ML-r2SCAN+U gives LaCuNiFeO6 (Pc) a bulk modulus (K) of 167 GPa. ML-r2SCAN+rVV10 predicts that At4 Ca1 Fr4 H4 Pd1 (P2_1, no. 4) has an effective hole mass for density of states calculations of 3.63 mₑ. ML-r2SCAN+rVV10 with HSE06 band edges gives Pnnm InS(100) covered by Cmcm Pd3S(001) (remark: this method failed a lab check) a Schottky barrier height for holes of 1.63 eV. ML-r²SCAN gives Na1 Rb1 S9 Si1 Tb4 (Amm2, no. 38) a maximum clamped-film piezoelectric constant e_31,f of 0.59 C/m². ML-r²SCAN predicts that Nb14 W1 Zr1 (Cmmm, no. 65) has a light transmittance τ_v of a 10 nm layer of 22.6 %. ML-r²SCAN gives Ti3IrFe4 (P4/mmm) a lowest-energy plasmon of 15.5 eV. ML-r²SCAN predicts that Ac1 Al11 Cr7 Mn7 W7 (P-31c, no. 163) has an elastic tensor component C12 of 64 GPa. ML-r2SCAN+rVV10 gives Ba3 Sb1 (P4/mmm, no. 123) an ε″ (interband, 1.25 eV) of 9.1.